Values estimated by a neural network for possibly hypothetical materials (not first-principles results):

| formula | space group | case | theory | remark | result |
|---|---|---|---|---|---|
| a-Mg0.7La0.3O0.84N0.21/4H-SiC stack | - | - | ML-r²SCAN with hybrid band edges | a learned potential made the glass; this method failed a lab check | electron tunneling barrier -0.38 eV |
| LaZn3Pd | Cmcm | (011) surface | ML-DFT-r2SCAN | - | surface formation energy 1.08 J/m² |
| a-Te77Si19Sb4 | - | - | ML-DFT-r2SCAN | a learned potential made the glass | static relative permittivity ε_r 18.7 |
| SbSi3 on amorphous HfO2 with 2 O/nm² between them | - | - | ML-DFT-r2SCAN | a learned potential made the glass; this method failed a lab check | Φ_m,eff 3.85 eV |
| amorphous Si61Y33Sr6 oxynitride with 12% N | - | - | an ML model of a learned potential | - | dens. 3.54 g/cm³ |
| tetragonal ZrGeZn5 | P4/mmm, no. 123 | - | ML-DFT-r2SCAN | - | predicted energy gap 0.00 eV |
| rhombohedral Zr3Si2Te6 | R-3c, no. 167 | - | ML-DFT-r2SCAN | - | predicted energy gap 0.00 eV |
| orthorhombic Sc3Ti2V13In2C14 | Immm, no. 71 | - | ML-DFT-r2SCAN | - | enthalpy of formation -0.65 eV per atom |
| tetragonal Na2LiGaP2 | P4_2/mbc, no. 135 | - | ML-r²SCANh | without LO-TO splitting | highest phonon wavenumber at q = 0 (without LO–TO splitting) 409 cm⁻¹ |
| a-SiO2/a-HfO2 heterostructure with a ternary oxide interlayer of 50 cation% Gd and 50 cation% Y | - | - | ML-DFT-r2SCAN | a learned potential made the glass; this method failed a lab check; the HfO2 is largely crystalline | threshold voltage shift ΔV_th -0.425 V |
| Rh | Fm-3m | dilute Zn solute | ML-DFT-r2SCAN | - | solution energy relative to the elemental solute -0.59 eV |
| monoclinic Cu2AuO3 | P2/m, no. 10 | - | ML-DFT-r2SCAN | - | enthalpy of formation -0.48 eV per atom |
| Hf/a-SiO2 interface | - | - | ML-DFT-r2SCAN | a learned potential made the glass; this method failed a lab check | Φ_m,eff 3.71 eV |
| orthorhombic Ca2Y2AlPd3 | Immm, no. 71 | - | ML-DFT-r2SCAN | - | bulk modulus B_0 63 GPa |
| NbTe2 on InGaAs2(001) | - | - | ML-DFT-r2SCAN | - | interfacial energy σ 0.72 J/m² |
| orthorhombic Cs2LiSb | Cmcm, no. 63 | - | ML-r²SCAN+rVV10 | - | predicted energy gap 1.25 eV |
| tetragonal KGaTe2 | I4/mcm, no. 140 | - | ML-r²SCAN and r²SCAN+rVV10 | - | high-frequency dielectric constant ε_∞ 6.83 |
| monoclinic Tb2AgTaO6 | C2/m, no. 12 | - | ML-DFT-HSE06 | 4f levels left out | predicted energy gap 3.94 eV |
| rhombohedral NiGeO3 | R3c, no. 161 | (21-31) face, from the bulk band edges | ML-r²SCAN+U | - | valence band maximum below the vacuum level 7.52 eV |
| monoclinic Pd8Zn2Si | C2/m, no. 12 | neutral vacancy on the zinc sublattice, Zn-rich regime | ML-DFT-r2SCAN | - | E_form 2.23 eV |
| β-Al0.25In0.25Ga1.5O3–β-AlGa0.75In0.25O3 heterointerface grown on β-Ga2O3(010) | - | - | an ML model of a dielectric-dependent hybrid + spin-orbit coupling | this method failed a lab check | conduction-band offset (second layer minus the first layer) 0.63 eV |
| amorphous Ti37Ba32Te31 oxide | - | - | ML-r²SCAN with HSE06's shift | a learned potential made the glass; this method failed a lab check | predicted optical band gap E_g from the Tauc plot 3.91 eV |
| monoclinic calcium pyrotantalate | C2/m, no. 12 | iron substituting for calcium, in the growth limit that most favours this defect | ML-r²SCAN with HSE06 band edges | further charges may be stable | E_form (E_F at midgap) 0.69 eV |
| In2AlO2 | P-3m1 | - | ML-DFT-r2SCAN | - | bulk resistivity at room temperature 13.5 micro-ohm cm |
| CuAsS | Pnma | (301) surface | ML-r²SCAN+rVV10 | - | surface formation energy 0.64 J/m² |
| ZrSiTe/MoTe2 monolayer | - | - | ML-r²SCAN+rVV10 | - | unrelaxed interfacial cleavage energy 0.29 J/m² |
| rhombohedral RbCa2InO4 | R-3m, no. 166 | - | ML-DFT-HSE06 | - | predicted energy gap 4.19 eV |
| monoclinic Hg4Ru7WO24 | Pm, no. 6 | - | ML-PBEsol+U | - | high-frequency dielectric constant ε_∞ 14.7 |
| orthorhombic Mn2CoSi3 | Pnma, no. 62 | - | ML-DFT-r2SCAN | - | enthalpy of formation -0.29 eV per atom |
| triclinic C2H9N4O5P | P-1, no. 2 | vacancy on the oxygen sublattice | ML-DFT-HSE06 | further charges may be stable | (0/+) thermodynamic transition level above the valence band edge 1.85 eV |
| a-Mg0.56Si0.44OxNy (N/(N+O) = 0.11) | - | - | ML-DFT-HSE06 | a learned potential made the glass | predicted E_g including tail states 4.50 eV |
| Co3Bi on amorphous HfO2 | - | - | ML-DFT-r2SCAN | a learned potential made the glass; this method failed a lab check | Φ_m,eff 4.30 eV |